# Estimates from a network trained on simulations for known or invented materials (not first-principles results)

Calculations on La3AlO6 (Cmc21) with ML-r2SCANh yield an electronic dielectric constant of 3.69.
Calculations on Ca2WMoO8 (I-4) with ML-HSE yield an electronic dielectric constant of 3.55.
With ML-r2SCAN+U and HSE06, we obtain for CoTiSbO6 (P42nm) an electronic dielectric constant of 5.48.
With ML-r2SCAN+U and HSE06, we obtain for Mn2MgSi2S7 (P-421m) an electronic dielectric constant of 4.52.
With ML-r²SCAN, we obtain for La6Be3Cd3HgTe16 (I-4) an electronic contribution to the dielectric constant from r2SCAN of 9.4.
With ML-r2SCAN and r2SCAN+rVV10, we obtain for LiIn5Te8 (P-42m) an electronic dielectric constant of 8.3.
Calculations on Ru(SCN)2 (C2/m) with ML-HSE yield an electronic dielectric constant of 5.06.
Calculations on GaTiSbO6 (Pm) with ML-r²SCAN yield an electronic dielectric constant of 4.75.
Calculations on Ca2HfMg10O14 (Amm2) with ML-HSE yield an electronic dielectric constant of 3.19.
With ML-r²SCAN, we obtain for CdP2 (Pna21) an electronic contribution to the dielectric constant from r2SCAN of 8.8.
Calculations on NaBaMgFeSi4O12 (C2) with ML-HSE06, on the structure from r2SCAN+U yield an electronic dielectric constant of 2.88.
Calculations on glaserite-type K3NaMo2O8 (P-3m1) with ML-r²SCAN yield an electronic dielectric constant of 2.68.
Calculations on Hf2B2O7 (P-1) with ML-HSE yield an electronic dielectric constant of 3.84.
Calculations on K4Mg3ZnH12 (P-1) with ML-r²SCAN yield an electronic contribution to the dielectric constant from r2SCAN of 3.18.
Calculations on Ca2CrRe2O12 (C2/c) with ML-r²SCAN yield an electronic contribution to the dielectric constant from r2SCAN of 3.25.
With ML-r²SCAN, we obtain for RbSnI3 (Pnma) an electronic contribution to the dielectric constant from r2SCAN of 5.13.
Calculations on ZnHgGa4S8 (C2) with ML-r2SCAN and HSE06 yield an electronic dielectric constant of 5.60.
With ML-r²SCAN, we obtain for ordered Mg0.75Cd0.25Te (P-43m) an electronic contribution to the dielectric constant from r2SCAN of 5.49.
Calculations on Tl9TbTe6 (I4/m) with ML-r2SCAN+rVV10 and PBEsol yield an electronic dielectric constant of 20.2.
Calculations on Bi3B2Se7S5 (P21/c) with ML-HSE yield an electronic dielectric constant of 7.97.
Calculations on LaCdAsO (P4/nmm) with ML-r²SCAN yield an electronic dielectric constant of 9.1.
Calculations on ZnSn2Bi2Sb4O14 (Pm) with ML-r²SCAN yield an electronic dielectric constant of 4.96.
With ML-r²SCAN, we obtain for La2Bi2O7 (P21) an electronic contribution to the dielectric constant from r2SCAN of 5.38.
With ML-HSE, we obtain for NiSO4 (Pnma) an electronic dielectric constant of 2.98.
With ML-r²SCAN, we obtain for Be2GeCN4 (I-42m) an electronic contribution to the dielectric constant from r2SCAN of 4.76.
With ML-HSE, we obtain for Na5Ag3Ge4O12 (C2/m) an electronic dielectric constant of 3.11.
With ML-r2SCAN+U and HSE06, we obtain for MgCrCdSF8 (Cc) an electronic dielectric constant of 2.31.
With ML-r²SCAN, we obtain for In4S3 (R3m) an electronic contribution to the dielectric constant from r2SCAN of 10.8.
With ML-r²SCAN, we obtain for Ag4SbP7Pb4S24 (P1) an electronic contribution to the dielectric constant from r2SCAN of 6.80.
With ML-r2SCANh, we obtain for MoO3 (C2) an electronic dielectric constant of 4.53.
Calculations on CoGa2TiO6 (Pnnm) with ML-HSE06, on the structure from r2SCAN+U yield an electronic dielectric constant of 4.15.
Calculations on TlScTeO6 (P-1) with ML-r²SCAN yield an electronic dielectric constant of 4.56.